Machine-learning estimates, not calculations

Q: What does ML-HSE06 give for C on O's site next to Li on Hf's site in monoclinic HfO2?
A: The fixed-charge binding energy (q = +3) is 5.28 eV.

Q: What does ML-HSE06 give for a nearest-neighbor pair of interstitial Ni and substitutional Ge on the C sublattice in 4H-SiC?
A: The binding energy (positive if they attract) (Ge_C(+1) + Ni_i(+1) → Ge_C–Ni_i(+2)) is 0.5 eV.

Q: What does ML-estimated HSE06 give for O occupying one Si site as a nearest neighbour of the Fe interstitial in silicon?
A: The complex binding energy for total charge 0 is 1.6 eV.